Predictions of a model fitted to DFT for known or invented materials

With ML-DD-RSH-CAM, we obtain for an Y antisite on the Ca site in CaY2O4 (Cmcm, no. 63) (remark: further charges may be stable) a transition level above valence band (+1/0) of 5.87 eV.
Calculations on an In-site vacancy in ordered In0.75Al0.25N (Cm, no. 8) with ML-HSE06 hybrid DFT (remark: further charges may be stable) yield a transition level above valence band (+1/0) of 1.19 eV.
Calculations on an As antisite on the Sn site in BeSnAs2 (I-42d, no. 122) with ML-HSE06 hybrid DFT (remark: further charges may be stable) yield a transition level above valence band (+1/0) of 0.65 eV.
With ML-r²SCAN+rVV10 with HSE06 band edges, we obtain for a S antisite on the Be site in MgBe2S3 (Cmc2_1, no. 36) (remark: further charges may be stable) a transition level above valence band (+1/0) of 1.19 eV.
Calculations on F incorporated on the O sublattice in Sr2LaAlO5 (C2, no. 5) with ML-HSE06 hybrid DFT (remark: further charges may be stable) yield a transition level above valence band (+1/0) of 5.14 eV.
Calculations on an O self-interstitial in PbSn2O5 (Pnma, no. 62) with ML-DD-RSH-CAM (remark: further charges may be stable) yield a transition level above valence band (+1/0) of 1.43 eV.
With ML-HSE06 hybrid DFT, we obtain for Te on Zn's site in ZnGa2Te4 (I-4) (remark: further charges may be stable) a transition level above valence band (+1/0) of 0.48 eV.
Calculations on Co incorporated on the Sn sublattice in TiSnO4 (I4_1md, no. 109) with ML-r²SCAN with HSE06 band edges (remark: further charges may be stable) yield a transition level above valence band (+1/0) of 0.82 eV.
With ML-HSE06 hybrid DFT, we obtain for interstitial Zn in BeZn3S4 (Pbcn) (remark: further charges may be stable) a transition level above valence band (+1/0) of 2.53 eV.
Calculations on F incorporated on the O sublattice in Li3SbO3 (I-43m, no. 217) with ML-HSE06 hybrid DFT (remark: further charges may be stable) yield a transition level above valence band (+1/0) of 2.38 eV.
With ML-HSE06 hybrid DFT, we obtain for O on N's site in Sr2CaBN3 (P4/mmm) (remark: further charges may be stable) a transition level above valence band (+1/0) of 1.67 eV.
With ML-HSE06 hybrid DFT, we obtain for N incorporated on the O sublattice in indium vanadate (P2/c, no. 13) (remark: further charges may be stable) a transition level above valence band (+1/0) of 1.37 eV.
Calculations on Cr incorporated on the Cu sublattice in wurtz-stannite Cu2HgSiSe4 with ML-DD-RSH-CAM (remark: further charges may be stable) yield a transition level above valence band (+1/0) of 1.34 eV.
Calculations on Al incorporated on the Y sublattice in strontium yttrium oxide (P2_1, no. 4) with ML-r²SCAN with HSE06 band edges (remark: further charges may be stable) yield a transition level above valence band (+1/0) of 0.88 eV.
Calculations on W on Nb's site in YNbO4 (C2/c) with ML-r²SCAN with HSE06 band edges (remark: further charges may be stable) yield a transition level above valence band (+1/0) of 3.95 eV.
With ML-r²SCAN with HSE06 band edges, we obtain for a Sr antisite on the Zn site in SrZnF4 (I4_1/a, no. 88) (remark: further charges may be stable) a transition level above valence band (+1/0) of 1.72 eV.
With ML-HSE06 hybrid DFT, we obtain for W on Nb's site in NbON (P21/c) (remark: further charges may be stable) a transition level above valence band (+1/0) of 2.47 eV.
Calculations on an O antisite on the Se site in lanthanum selenite (P-1, no. 2) with ML-DD-RSH-CAM (remark: further charges may be stable) yield a transition level above valence band (+1/0) of 2.48 eV.
Calculations on a Cs-site vacancy in CsSnP3 (R-3m, no. 166) with ML-HSE06 hybrid DFT (remark: further charges may be stable) yield a transition level above valence band (+1/0) of 0.08 eV.
With ML-HSE06 hybrid DFT, we obtain for interstitial F in Ag3Cl3F2 (Cm) (remark: further charges may be stable) a transition level above valence band (+1/0) of 0.46 eV.
Calculations on interstitial H in BaZrS3 (Pnma) with ML-HSE06 hybrid DFT (remark: further charges may be stable) yield a transition level above valence band (+1/0) of 1.85 eV.
Calculations on Al on Be's site in BeCdTe2 (P-4m2) with ML-r²SCAN+rVV10 with HSE06 band edges (remark: further charges may be stable) yield a transition level above valence band (+1/0) of 2.14 eV.
Calculations on La incorporated on the Cu sublattice in BaCuScTe2Se (Cmcm, no. 63) with ML-HSE06 hybrid DFT (remark: further charges may be stable) yield a transition level above valence band (+1/0) of 1.02 eV.
With ML-r²SCAN with HSE06 band edges, we obtain for Ga on V's site in BiMgVO5 (P21/c) (remark: further charges may be stable) a transition level above valence band (+1/0) of 0.94 eV.